Estimates from a network trained on simulations for materials that may not exist (not first-principles results):

1. Bi3PdSr (Cmcm, No. 63), Bi vacancy hopping, path: the easiest: ML-r²SCAN on a learned potential's paths diffusion energy barrier 0.3 eV
2. YNiGe3 (Cmmm), Ge migration by the interstitial mechanism, path: the easiest: ML-r²SCAN on a learned potential's paths diffusion energy barrier 0.4 eV
3. MoIn6O12 (R-3, No. 148), In vacancy hopping, ion charge: 3, path: the easiest: ML-r²SCAN on a learned potential's paths diffusion energy barrier 1.8 eV
4. GaMg2AgS4 (I-42m, No. 121), Ag vacancy hopping, ion charge: 1, path: the easiest: ML-HSE06 on a learned potential's paths diffusion energy barrier 1.3 eV
5. Zn2Ni3Sb (P-3m1, No. 164), Zn vacancy hopping, path: the easiest: ML-r²SCAN on a learned potential's paths diffusion energy barrier 0.6 eV
6. Hf4La6O17 (P2/c, No. 13), La vacancy hopping, ion charge: 3, path: the easiest: ML-HSE06 on a learned potential's paths diffusion energy barrier 2.3 eV
7. Mn14Sc4Zr15N23 (P63mc, No. 186), N vacancy hopping, path: the easiest: ML-r²SCAN on a learned potential's paths diffusion energy barrier 2.3 eV
8. Mg4Al3Ga3Sb2Pb6O28 (Cm, No. 8), Pb_i migration, ion charge: 2, path: the easiest: ML-HSE06 on a learned potential's paths diffusion energy barrier 0.6 eV
9. NpLi3S4 (P2/c, No. 13), S vacancy hopping, ion charge: -2, path: the easiest: ML-r²SCAN+rVV10 on a learned potential's paths diffusion energy barrier 0.8 eV
10. AlLaN2 (P21/c, No. 14), N vacancy hopping, ion charge: -3, path: the easiest: ML-HSE06 on a learned potential's paths diffusion energy barrier 1.3 eV
11. KCu4AsS4 (P21), K migration by the interstitial mechanism, charge: 1, path: the easiest: ML-r²SCAN on a learned potential's paths diffusion energy barrier 0.3 eV
12. NiMg2Si2 (Immm, No. 71), Si vacancy hopping, path: the easiest: ML-r²SCAN on a learned potential's paths diffusion energy barrier 0.9 eV